Estimated by a model fitted to DFT

[ML-predicted r²SCAN+rVV10] BaNbO3(100)/CsF(110) interface (remark: this method failed a lab check: work of separation): work of separation = 1.29 J/m²
[ML-predicted r²SCAN+rVV10] Pm-3m KMgF3(110) on Fm-3m Rb2S(110): work of separation = 0.58 J/m²
[ML-predicted r²SCAN+rVV10] Ta2N(10-10)/AlTi4N3(0001) interface: work of separation = 4.49 J/m²
[ML-predicted r²SCAN+rVV10] Fm-3m Ca(110) on P63/mmc CuScO2(11-22) (remark: this method failed a lab check: work of separation): work of separation = 2.26 J/m²